Estimates, from a fitted model

Columns: ML-estimated volume per atom [Å³ per atom]; ML-estimated incompressibility [GPa]
Nd2ZnAs2H2O10: 12.08 99
SbH4PCl6 (C2/c): 21.2 9.6
Ba₅O₃Br: 32.2 30.5
Ti₀.₉₆Co₀.₀₄S₂: 19.01 46.7
Pd₄Ga₈Sm: 16.32 113
VBiNiO₅: 12.92 73
NaSr₃Sb₂O₉: 13.18 124
Bi₃Ca₅O: 27.8 47.5
CsPrTe2O8: 15.81 71
InCe: 29.7 52
SrTeW2O9: 13.75 63
AgHgSBr₀.₉₇I₀.₀₃: 26.4 24.6
NaYb₀.₉₇Y₀.₀₃F₄: 12.68 72
MoI₁.₉₂Pd₀.₀₈: 33.8 15.4
Bi₆Ag₃S₁₀I: 24.6 44.2
Pd₂HoSi: 17.11 132
HgH₄Sn₃Br₂N: 20.6 18.2
orthorhombic Cu₄Y₃Ge₄ (Immm, orthorhombic): 17.54 101
Dy₁.₆₄Pr₀.₃₆Ti₂O₇: 11.95 198
Mo₂Hg₆SO₇F₃: 16.96 54
C4I9KO3S: 32.1 9.0
LaBaC₂O₆F: 13.19 74
MnSe₂O₄: 14.94 43.3
K₀.₅Cs₀.₅VBr₃: 30.5 17.2
VK₂H₂OBr₅: 24.5 14.9
Ba3As3FO10: 16.45 65
Nb₂BaCdO₇: 13.77 106
Ba₂SbClO₄: 19.59 55
KGe2SbTe6: 33.5 20.9
tetragonal Sr₂.₉Nd₀.₁Li₂ (P4₂/mnm, tetragonal): 40.9 13.2
RuLuLa: 25.1 65
F2O4: 13.95 5.1